Crystal	Space group	Case	Functional	Remark	Result
Ti3BiAl2C	Fd-3m, no. 227	-	ML-DFT-r2SCAN	-	formation energy -0.48 eV per atom
CdS	F-43m, no. 216	(1 1 0) surface	ML-r2SCAN+rVV10	-	ionization potential (IP) 6.25 eV
amorphous Fe85Mo4B11 alloy	-	-	ML-DFT-r2SCAN	a learned potential made the glass	mass density ρm 7.65 g/cm³
a-Tb0.9La0.1O1.5/GaN gate stack	-	-	ML-r2SCAN with hybrid band edges	a learned potential made the glass; this method failed a lab check; 4f levels left out	CBM of the insulator relative to the semiconductor 1.31 eV